compound & symmetry & functional & optical refractive index \\
\hline
NbTiLaO6 & Pna21 & ML-r2SCAN, of the electrons alone, at long wavelengths & 2.33 \\
Li7Cl8 & Cm & ML-r2SCAN, of the electrons alone, at long wavelengths & 1.632 \\
molybdic oxide & R3c & ML-HSE06 & 2.22 \\
TaTlBa2O6 & R-3 & ML-HSE06 & 2.12 \\
YCuZnAs2 & P3m1 & ML-r2SCAN & 4.14 \\
Ca2ThZrBi4S12 & P21/c & ML-HSE06 & 2.86 \\
lanthanum vanadate & I41/amd & ML-r2SCAN, of the electrons alone, at long wavelengths & 1.96 \\
Sr2CuVO6 & Fm-3m & ML-HSE06 & 2.97 \\
WSc2O6 & P42/mnm & ML-r2SCAN+U, of the electrons alone, at long wavelengths & 2.23 \\
calcium manganate & P31m & ML-HSE06 & 2.26 \\
SnMnNa2S4 & C2 & ML-HSE06 & 2.10 \\
Mn3Sr4O10 & Pnma & ML-r2SCAN+U and HSE06 & 2.18 \\
Nd2As4O9 & P-1 & ML-r2SCAN+U and HSE06 & 1.88 \\
AlLaSrSiO6 & F-43m & ML-r2SCAN and r2SCAN+rVV10 & 2.01 \\
neodymium diselenide & P21/c & ML-r2SCAN & 3.54 \\
HfZrGe2O8 & I-4m2 & ML-r2SCAN & 2.01 \\
TaFeSr2O6 & P21/c & ML-r2SCAN+U and HSE06 & 2.12 \\
CuSiO3 & P-62m & ML-r2SCAN+U and HSE06 & 1.651 \\
CaPoGeO5 & C2/c & ML-r2SCAN & 2.08 \\
SnBeLi2O4 & Pc & ML-HSE06, of the electrons alone, at long wavelengths & 1.76 \\
ZrMgNd2O6 & P21/c & ML-r2SCAN & 2.07 \\
LaTlF4 & P3 & ML-HSE06, on the structure from r2SCAN+U, of the electrons alone, at long wavelengths & 1.71 \\
ZnRb2GeS4 & Pmn21 & ML-r2SCAN & 1.99 \\
WMgScLiN4 & Pna21 & ML-r2SCAN, of the electrons alone, at long wavelengths & 2.32 \\
Hg3Zn2BeTe2Se4 & C2/c & ML-r2SCAN & 3.06 \\
NiTiB2O6 & R-3 & ML-HSE06 & 2.03 \\
BrSn(CO3)F & P-6c2 & ML-HSE06 & 1.69 \\
ScCa2AsO6 & P21/c & ML-HSE06 & 1.94 \\
Sr2SiSe4 & Pnma & ML-HSE06 & 2.09 \\
SrSnGeS5 & C2/c & ML-HSE06 & 2.38 \\
RuNiTiCO6 & P-1 & ML-r2SCAN, of the electrons alone, at long wavelengths & 2.61 \\
FrScF4 & C2/m & ML-HSE06 & 1.484 \\